Values estimated by a neural network

Formula	Space group	Case	Functional	Remark	Result
Ga6Al6SbAs11	Fd-3m	-	ML-r²SCAN+rVV10	-	B0 73 GPa
BeSiAsP	I212121	As-site C	ML-DD-RSH-CAM	further charges may be stable	acceptor ionization energy (0/−1) 0.04 eV